Estimated by a model fitted to DFT

- P6/mmm AlB2(10-12) on Imma SiB3(100): ML-estimated r2SCAN+rVV10 (remark: this method failed a lab check: work of separation) interfacial work of separation 3.03 J/m²
- YB$_4$ (100) [P4/mbm]/PtIn$_2$ (111) [Fm$\bar{3}$m] interface: ML-estimated r2SCAN+rVV10 interfacial work of separation 2.09 J/m²
- Sb(0001) on MgF2(110) (rutile structure): ML-estimated r2SCAN+rVV10 (remark: this method failed a lab check: a work of adhesion's change between two substrates) interfacial work of separation 0.25 J/m²
- V$_3$Si (100) [Pm$\bar{3}$n]/YOF (0001) [R$\bar{3}$m] interface: ML-estimated r2SCAN+rVV10 (remark: this method failed a lab check: work of separation) interfacial work of separation 0.78 J/m²
- Hf$_5$Al$_3$N (10$\bar{1}$0) [P6$_3$/mcm]/BaWO$_4$ (001) [I4$_1$/a] interface: ML-estimated r2SCAN+rVV10 (remark: this method failed a lab check: work of separation) interfacial work of separation 1.03 J/m²
- Rh (111)–Al-terminated 211 MAX-type Ti$_2$AlC (0001) interface: ML-estimated r2SCAN+rVV10 (remark: this method has passed no lab check, and failed one on pairs that react) interfacial work of separation 5.03 J/m²
- PdGa (110) [P2$_1$3]/ZrIr$_3$ (111) [Pm$\bar{3}$m] interface: ML-estimated r2SCAN+rVV10 interfacial work of separation 3.51 J/m²
- Nb (110)–La-terminated X1 oxyorthosilicate-type La$_2$SiO$_5$ (010) interface: ML-estimated r2SCAN+rVV10 (remark: this method failed a lab check: a work of adhesion's change between two substrates) interfacial work of separation 1.5 J/m²
- P4/mmm Sr2Nb5O9(001) on Cmcm ZrSi2(010): ML-estimated r2SCAN+rVV10 interfacial work of separation 1.96 J/m²
- Cu (111)–V-terminated A15-type V$_3$Si (001) interface: ML-estimated r2SCAN+rVV10 (remark: this method has passed no lab check, and failed one on pairs that react) interfacial work of separation 3.2 J/m²
- I41/amd Sn(110) on Pm-3m MgAu(110): ML-estimated r2SCAN+rVV10 interfacial work of separation 1.42 J/m²
- Nb$_2$AlC (0001) [P6$_3$/mmc]/LaNi$_2$ (100) [Fd$\bar{3}$m] interface: ML-estimated r2SCAN+rVV10 interfacial work of separation 3.95 J/m²
- P4/mbm Ta3B2(100) on Pmc21 ScAlN2(100) [wurtzite (11-20)]: ML-estimated r2SCAN+rVV10 (remark: this method failed a lab check: work of separation) interfacial work of separation 2.55 J/m²
- Nb$_5$Te$_4$ (110) [I4/m]/TmTl (100) [Pm$\bar{3}$m] interface: ML-estimated r2SCAN+rVV10 interfacial work of separation 1.8 J/m²
- TaSi$_2$ (10$\bar{1}$0) [P6$_4$22]/CuGaS$_2$ (110) [I$\bar{4}$2d] interface: ML-estimated r2SCAN+rVV10 (remark: this method failed a lab check: work of separation) interfacial work of separation 1.67 J/m²
- TmTl (110) [Pm$\bar{3}$m]/PdAs$_2$ (110) [Pa$\bar{3}$] interface: ML-estimated r2SCAN+rVV10 interfacial work of separation 2.2 J/m²
- P4/nmm LaOCl(001) on Fm-3m SrF2(111): ML-estimated r2SCAN+rVV10 interfacial work of separation 0.28 J/m²
- TaNi$_3$ (001) [Pmmn]/NbTe$_2$ (20$\bar{1}$) [C2/m] interface: ML-estimated r2SCAN+rVV10 interfacial work of separation 1.82 J/m²
- ThP (100) [Fm$\bar{3}$m]/PdCoO$_2$ (01$\bar{1}$2) [R$\bar{3}$m] interface: ML-estimated r2SCAN+rVV10 interfacial work of separation 2.43 J/m²
- CuS$_2$ (110) [Pa$\bar{3}$]/Ag$_2$SO$_4$ (011) [Fddd] interface: ML-estimated r2SCAN+rVV10 (remark: this method failed a lab check: work of separation) interfacial work of separation 0.93 J/m²
- TaAs (001) [I4$_1$md]/PtGe (001) [Pnma] interface: ML-estimated r2SCAN+rVV10 interfacial work of separation 3.55 J/m²
- InNbO$_4$ (010) [P2/c]/SiO$_2$ (001) [P4$_1$2$_1$2] interface: ML-estimated r2SCAN+rVV10 interfacial work of separation 2.72 J/m²
- BaI$_2$ (101) [Pnma]/HfO$_2$ (110) [Fm$\bar{3}$m] interface: ML-estimated r2SCAN+rVV10 interfacial work of separation 0.71 J/m²
- Fm-3m SrO(100) on I41/amd TbAsO4(110): ML-estimated r2SCAN+rVV10 interfacial work of separation 0.6 J/m²
- AgInS$_2$ (101) [I$\bar{4}$2d]/CsBr (110) [Pm$\bar{3}$m] interface: ML-estimated r2SCAN+rVV10 interfacial work of separation 0.37 J/m²
- Rh (100) [Fm$\bar{3}$m]/AgCuS (001) [Cmcm] interface: ML-estimated r2SCAN+rVV10 (remark: this method failed a lab check: work of separation) interfacial work of separation 3.01 J/m²
- NbC (100) [Fm$\bar{3}$m]/NbB (111) [Cmcm] interface: ML-estimated r2SCAN+rVV10 interfacial work of separation 3.3 J/m²
- Pb (111)–rock salt-type LiF (001) interface: ML-estimated r2SCAN+rVV10 (remark: this method failed a lab check: a work of adhesion's change between two substrates) interfacial work of separation 0.25 J/m²
- Cmmm Nb5B6(010) on Fm-3m TiC(100): ML-estimated r2SCAN+rVV10 interfacial work of separation 3.68 J/m²
- MoSi$_2$ (110) [I4/mmm]/Pd$_{20}$Te$_7$ (11$\bar{2}$0) [R$\bar{3}$] interface: ML-estimated r2SCAN+rVV10 interfacial work of separation 2.86 J/m²
- La (0001) [P6$_3$/mmc]/AuZn (110) [Pm$\bar{3}$m] interface: ML-estimated r2SCAN+rVV10 interfacial work of separation 2.62 J/m²
- InAs (110) [F$\bar{4}$3m]/ScNbO$_4$ (110) [P2/c] interface: ML-estimated r2SCAN+rVV10 interfacial work of separation 0.47 J/m²